ML-r2SCAN predicts that BaBeO₂ in P3₁21 has a vibrational free energy at 298 K of 43 meV atom⁻¹.
ML-r2SCAN predicts that Pb₇Cr₈PoO₃₂ in P1 has a maximum shear piezoelectric charge constant of 39 pC/N.
ML-r2SCAN gives Ti3Al2CuIr3Ru3 in P-1 a Θ_D of 439 K.
ML-r2SCAN gives Y₂Ru₂Ir₃B₄ in Fmmm an ε_2 at 5 eV excluding the intraband (Drude) term of 9.1.